Estimated by a model fitted to DFT

Q: What does ML-r2SCAN give for Mo atom at an interstitial site with charge +2 in rutile TiO2?
A: The migration barrier is 1.41 eV.

Q: What does surrogate HSE give for interstitial vanadium diffusion in monoclinic HfO2 in P2_1/c (charge state +1)?
A: The migration barrier is 2.92 eV.

Task: estimate the surrogate HSE06 result for N at a site normally held by O adjacent to the Se-on-O substitution in α-Al2O3 in R-3c (remark: shallow levels aren't counted).
Answer: position of the +2/+1 level above the VBM 1.58 eV

Task: estimate the ML-estimated HSE06 result for Te_i(+2) in C in Fd-3m (diamond-cubic).
Answer: energy barrier for diffusion (excluding formation) 5.79 eV